Approximate values from a learned model for real and hypothetical materials (not simulated directly)

With ML-r2SCAN+rVV10 with HSE06 band edges, we obtain for I4/mmm La2BiO2(101) on I4/mmm Ba2ZrS4(001), fit 2 (remark: this method failed a lab check) a p-type SBH of 2.01 eV.
With ML-r2SCAN+rVV10 with HSE06 band edges, we obtain for an orthorhombic V2B3(111) contact to tetragonal Pb2ZrTiO6(110) [perovskite (100)] (remark: this method failed a lab check) a p-type SBH of 2.45 eV.